| Crystal | Symmetry | Case | Theory | Remark | Transition level ε(0/1−) measured from the VBM [eV] |
|---|---|---|---|---|---|
| Ca3BN3 | P6_3/mmc, hexagonal | Sb-for-B substitution | ML-r²SCAN with HSE06 band edges | further charges may be stable | 1.68 |
| antifluorite Li2O | - | Ho-for-Li substitution | ML-r²SCAN with HSE06 band edges | further charges may be stable; 4f levels left out | 6.34 |
| IrRhTa2As2 | Pm, monoclinic | Rh vacancy | ML-DD-RSH-CAM | further charges may be stable | 1.21 |
| InZnLiTe3 | Cm, monoclinic | Li vacancy | ML-DD-RSH-CAM | further charges may be stable | 0.18 |
| KLi7Si4Se8S4 | C2/c | Ho on Li's site | ML-r²SCAN with HSE06 band edges | further charges may be stable; 4f levels left out | 3.26 |
| GaSc2MnSe4 | I-42m, tetragonal | Mn vacancy | ML-r²SCAN with HSE06 band edges | further charges may be stable | 0.34 |
| CuLaOSe | P4/nmm, tetragonal | Si-for-O substitution | ML-DFT-HSE06 | further charges may be stable | 1.14 |
| PtLaSb | F-43m, cubic | O-for-Sb substitution | ML-r²SCAN with HSE06 band edges | further charges may be stable | 0.30 |
| BeZn3Te4 | I-42m, tetragonal | Ni-for-Zn substitution | ML-DFT-HSE06 | further charges may be stable | 1.11 |
| Ti7Zn8SiN16 | P1, triclinic | N vacancy | ML-DFT-HSE06 | further charges may be stable | 3.01 |
| VCu3SeS3 | Pmn2_1, orthorhombic | vanadium-on-S antisite defect | ML-r²SCAN+rVV10 with HSE06 band edges | further charges may be stable | 1.04 |
| Bi2Po2O5(PoO3)2 | P21/c | Fe on Po's site | ML-r²SCAN with HSE06 band edges | further charges may be stable | 1.28 |
| MgNaF3 | Pm-3m, cubic | Na-on-Mg antisite defect | ML-r²SCAN with HSE06 band edges | further charges may be stable | 2.59 |
| Ag7VTe6 | P213 | Ag vacancy | ML-r²SCAN with HSE06 band edges | further charges may be stable | 0.02 |
| Sn6PbGeS8 | R3, rhombohedral | S vacancy | ML-DD-RSH-CAM | further charges may be stable | 1.23 |
| NbCsB2O6 | Pmn2_1, orthorhombic | Si-for-B substitution | ML-DD-RSH-CAM | further charges may be stable | 5.72 |
| H29C28S3O3 | Pbca, orthorhombic | O vacancy | ML-r²SCAN with HSE06 band edges | further charges may be stable | 1.96 |
| K2Sr8Te9 | R-3m | Te on K's site | ML-DFT-HSE06 | further charges may be stable | 1.31 |
| ZnCu2SiSe4 | P2_1/m, monoclinic | Cu vacancy | ML-r²SCAN with HSE06 band edges | further charges may be stable | 0.06 |
| Ba5Cd2Sb4O2 | C2/m | O vacancy | ML-DD-RSH-CAM | further charges may be stable | 0.64 |
| ZrMg4N4 | P-1, triclinic | Co-for-Zr substitution | ML-r²SCAN with HSE06 band edges | further charges may be stable | 1.67 |
| TiNiO3 | C2/m, monoclinic | interstitial O | ML-r²SCAN with HSE06 band edges | further charges may be stable | 2.18 |
| Rb2CdCl4 | I4/mmm | Li on Cd's site | ML-r²SCAN+rVV10 with HSE06 band edges | further charges may be stable | 1.53 |
| ThY2SiON4 | Cmc2_1, orthorhombic | Th vacancy | ML-r²SCAN with HSE06 band edges | further charges may be stable | 1.01 |